compound; symmetry; system; method; result
tetragonal ordered Zn0.8Cd0.2S; No. 119; -; ML-HSE06; mass per unit volume 4.23 g/cm3
monoclinic Sr2TmTaO6; No. 14; -; ML-r2SCAN+U shifted to the HSE06 gap; birefringence Δn at 589 nm 0.0095
triclinic Sc3TiSb2(PO4)6; No. 1; -; ML-r2SCAN+U; minimum lattice thermal conductivity κ_min 1.14 W/m-K
CuInSeS; Cc; (11-1) surface, from the bulk band edges; ML-HSE06; EA 4.70 eV
orthorhombic CsBaP3O9; No. 62; -; ML-r²SCAN; first-moment Debye temperature 916 K
hexagonal La2Al; No. 194; -; ML-r²SCAN; vibrational contribution to the free energy at 1000 K -521 meV atom⁻¹
orthorhombic MgZn2Sb3O9; No. 62; -; ML-r2SCAN shifted to the HSE06 gap; ideal solar cell efficiency for a 0.5 μm thick absorber with direct absorption only 10.5 %
Y2Pt4BiSb3; P-4m2; -; ML-r²SCAN; ρλ 22.4 ×10⁻¹⁶ Ω m²